Task: estimate the ML-HSE06 result for a Cr-on-Mg substitution in CuMg2InS4 (I-42m) (remark: further charges may be stable).
Answer: (1+/0) charge transition level above the VBM 0.63 eV

Q: What does ML-r²SCAN+rVV10 with HSE06 band edges give for CeO2(111) (Fm-3m) covered by TaTe2(20-1) (C2/m) (remark: this method failed a lab check)?
A: The n-type SBH is 1.35 eV.